RaPdF4 (#140), (101) slab
functional: ML-r2SCAN
surface energy per unit area: 0.46 J/m^2

Ca3Mg2HgBi6Te15 (Cm)
functional: ML-HSE06
predicted electronic band gap: 1.03 eV

InxAl1−xP (x = 0.1875)/AlP1−xSbx (x = 0.1875) heterojunction on a (110) GaP substrate
functional: ML-HSE06 + SOC
remark: this method failed a lab check
CBO (second layer − the first layer): -0.14 eV

cubic SiC2N4(100)/monoclinic TaON(100)
functional: ML-r2SCAN+rVV10 with HSE06 band edges
VBO (film − the substrate): 0.09 eV

MgAl2Si4C6 (#164), (10-14) slab
functional: ML-r2SCAN
IP: 4.40 eV

As8Pt3H8 (#12)
functional: ML-r2SCAN
electron band mass: 0.39 m_0

KFe(HPO3)2 (#186)
functional: ML-r2SCAN+U and HSE06
clamped-ion dielectric permittivity ε(∞): 2.82

non-crystalline niobium magnesium oxide (Nb0.83Mg0.17O2.245)
functional: ML-r2SCAN+rVV10
remark: a learned potential made the glass
formation energy per atom: -2.87 eV/atom

PrTh4Te6ClO23 (C2/c), (100) surface, from the bulk band edges
functional: ML-HSE06
remark: 4f levels left out
IP: 7.14 eV

Sr3InN3 (#176), (10-11) slab, from the bulk band edges
functional: ML-r2SCAN
IP: 2.82 eV

TiAl on AlGaN2(0001)
functional: ML-r2SCAN
interface energy per unit area: -0.55 J/m^2

CdC4HO4N3·2H2O (#14)
functional: ML-r2SCAN+rVV10
electron band mass: 6.3 m_0

LiBe2AlS4 (#33)
functional: ML-r2SCAN
isotropic average of the lattice thermal conductivity tensor at room temperature without isotopic disorder (phonon Boltzmann equation, r2SCAN meta-GGA): 24.6 W m-1 K-1

In0.5625Al0.4375As0.5625P0.4375/InxGa1−xP (x = 0.5) heterojunction on a (001) GaP0.625Sb0.375 substrate
functional: ML-HSE06 + SOC
remark: this method failed a lab check
VBO (first layer − the second layer): 0.14 eV

Ca3Ta4O12F2 (#166)
functional: ML-r2SCAN
electron band mass: 0.94 m_0

SrTmAuO4 (#29)
functional: ML-r2SCAN
electron band mass: 1.25 m_0

CdAlSbS (#29), (010) slab
functional: ML-r2SCAN
IP: 5.07 eV

KLi7Mg16Al8O32 (#2)
functional: ML-r2SCAN+rVV10
hole effective mass: 5.2 m_0

bilayer HfCuP2Te6
functional: ML-r2SCAN+rVV10
remark: this method failed a lab check
work of adhesion: 0.315 J/m^2

YMgSi2 (#62)
functional: ML-r2SCAN
heat of formation: -0.52 eV/atom

Cs3MgP (#164)
functional: ML-r2SCAN
bulk modulus B0: 8.0 GPa

crystalline Mo3In/a-ZrO2, with 7 interfacial O atoms per nm²
functional: ML-r2SCAN
remark: a learned potential made the glass; this method failed a lab check
Φm,eff: 4.51 eV

LaCu2O4 (#65)
functional: ML-r2SCAN
predicted electronic band gap: 0.00 eV

PbSnO3/LaAlxIn1−xO3 (x = 0.75) heterojunction on a (001) BiScO3 substrate
functional: an ML model of a dielectric-dependent hybrid + SOC
remark: this method failed a lab check
VBO (first layer − the second layer): 0.60 eV

non-crystalline hafnium zirconium scandium yttrium oxide (Hf0.74Zr0.13Sc0.1Y0.03O1.935)
functional: ML-r2SCAN
remark: a learned potential made the glass
DC dielectric constant: 20.0

Na3Al5Se9 (#88)
functional: ML-r2SCAN+rVV10
remark: without LO-TO splitting
highest optical phonon frequency at Γ: 444 cm^-1

CaGa2O4 (Pnma), Os on Ga's site
functional: an ML model of the study of a defect (r2SCAN, against HSE06's band edges)
remark: further charges may be stable
E_form (mid-gap Fermi level, growth conditions favoring the defect): 0.86 eV

SrNb2V2O11 (#9)
functional: ML-r2SCAN
hole effective mass: 4.3 m_0

non-crystalline MgSiSrON (24.3 at.% Mg, 13.8 at.% Si, 7.8 at.% Sr, 43.3 at.% O and 10.8 at.% N)
functional: ML-r2SCAN
remark: a learned potential made the glass
formation energy per atom: -2.57 eV/atom

Zn2SiSe4 (#62), substitutional N impurity at the Se site (NSe)
functional: ML-r2SCAN with HSE06 band edges
remark: further charges may be stable
trap level Et − Ev (0/-): 0.39 eV

PtO2 (#60), (100) slab
functional: ML-r2SCAN+U
surface energy per unit area: 1.80 J/m^2

trigonal MgBr2(0001)/tetragonal ZnSiAs2(100)
functional: ML-r2SCAN+rVV10 with HSE06 band edges
VBO (film − the substrate): -2.72 eV